Estimates, from a fitted model

Each compound, then its ML-estimated melting temperature [kelvin]
SiPdF6 | 768
RbAg (No. 142) | 577
C4CaN6 | 739
NaMnO4 (sodium permanganate) | 625
Cd2Li6 | 578
ClO (chlorine monoxide) | 157
K2IrO3 | 1196
KF2Ag | 840